ML-DFT-r2SCAN gives NiCu₃Ga₂In₆Sm₄ in Cmmm a shear modulus of 47.3 GPa.

ML-r²SCAN with HSE06 band edges gives the LaGe/AlGaN₂(0001) metal-semiconductor junction (remark: this method failed a lab check) an n-SBH of 0.85 eV.

ML-HSE06 with spin–orbit coupling predicts that the In₀.₃₇₅Al₀.₄₃₇₅Ga₀.₁₈₇₅P/AlP heterojunction, pseudomorphic on GaAs₀.₈₇₅P₀.₁₂₅(110) (remark: this method failed a lab check) has a CBO (AlP relative to In₀.₃₇₅Al₀.₄₃₇₅Ga₀.₁₈₇₅P) of -0.31 eV.

ML-DFT-r2SCAN gives DyCa₃Ge₂ in Pmc2₁ a shear modulus of 27.6 GPa.

ML-r²SCAN+rVV10 with HSE06 band edges predicts that Si(100) (Fd3̄m) with a NaBr(100) (Fm3̄m) overlayer, fit 2 has a VBO (NaBr relative to Si) of -3.00 eV.

ML-r²SCAN+rVV10 gives PbNiSe₂Br₂ in P3̄m1 a bulk modulus B of 29.1 GPa.

ML-r²SCAN+rVV10 with HSE06 band edges predicts that a VH₂(110) (Fm3̄m)/YNbO₄(010) (C2/c) Schottky contact (remark: this method failed a lab check) has an n-SBH of 0.66 eV.

ML-r²SCAN+rVV10 predicts that VHOSe in R3m has a hole effective mass m_h* of 1.54 mₑ.

ML-DFT-r2SCAN gives silicon-carbon-nitrogen-hydrogen glass (45 at.% Si, 11 at.% C, 23 at.% N and 21 at.% H, ρ = 2.229 g/cm³) (remark: a learned potential made the glass) a static dielectric constant of 8.8.

ML-DFT-r2SCAN gives the (103) surface plane of BiZnLaO in P4/nmm (from the bulk band edges) an ionization energy of 3.48 eV.

ML-DFT-r2SCAN gives Sc2Mg2N in P-3m1 an E_form of -0.87 eV atom⁻¹.

ML-DFT-HSE06 gives Cs2BaP2O7 in Imm2 an E_form of -2.58 eV atom⁻¹.

ML-r²SCAN+rVV10 predicts that monolayer α-In2Se3 (tetrahedral In down) on Pb(100) has a work of separation without relaxation of 0.28 J/m2.

ML-DFT-r2SCAN predicts that Ti3Ir2Pt in P4/mmm has an estimated bandgap energy of 0.00 eV.

an ML model of a dielectric-dependent hybrid with spin–orbit coupling gives the SrZrO₃/SrSnO₃ heterojunction, pseudomorphic on LaGaO₃(001) (remark: this method failed a lab check) a VBO (SrZrO₃ relative to SrSnO₃) of 0.32 eV.

ML-r²SCAN+rVV10 predicts that amorphous 82.4GeO2–12.9B2O3–4.7Al2O3 (mol%) (remark: a learned potential made the glass) has a Young modulus of 42.9 GPa.

ML-DD-RSH-CAM gives SnTiSr₂O₆ in Fm3̄m an estimated bandgap energy of 6.07 eV.

ML-r²SCAN+rVV10 gives Zr₀.₆₆Sc₀.₁₈P₀.₁₆O₁.₉₉ glass (remark: a learned potential made the glass) an energy of formation of -3.49 eV atom⁻¹.

ML-DFT-HSE06 gives H on O's site in Ca2GeO4 in I4/mmm (remark: further charges may be stable) an E(1+/0) - E_VBM of 4.25 eV.

ML-r²SCAN+rVV10 with HSE06 band edges predicts that the Li₃PO₄(010) (lithiophosphate type)–Al(111) interface has an n-SBH of 3.48 eV.

ML-r²SCAN+rVV10 predicts that the MgTiO₃(101̄4) (ilmenite type)–Bi(0001) interface (remark: this method failed a lab check) has a W_sep of 0.34 J/m2.

ML-r²SCAN with HSE06 band edges gives Ga on Sr's site in SrGaF5 in C2/c (in the growth that favours it most) (remark: further charges may be stable) a defect formation enthalpy with the Fermi energy at midgap of 0.81 eV.

ML-DFT-r2SCAN predicts that GaMnLa in Imma has a Drude plasma energy ħΩ_p of 2.99 eV.

ML-DFT-r2SCAN gives KLi5Zn3Se3S3 in P31m an electronic contribution to the dielectric constant of 4.69.